compound  symmetry  functional  remark  result
Ir(111) (Fm-3m) contact on ZnF2(100) (P42/mnm)  -  ML-r2SCAN+rVV10 with HSE06 band edges  this method failed a lab check  φBn 2.43 eV
ordered Ba2NI0.5Br0.5  R-3m  ML-r2SCAN+rVV10  -  B0 40.9 GPa
AlAs/In0.375Al0.625As on In0.875Al0.125As(001)  -  ML-HSE06 with spin–orbit coupling  this method failed a lab check  Ec(In0.375Al0.625As) - Ec(AlAs) 0.02 eV
YSi2(10-11) (P6/mmm) contact on Bi2TeO6(010) (Cmce)  -  ML-r2SCAN+rVV10 with HSE06 band edges  this method failed a lab check  φBn 0.27 eV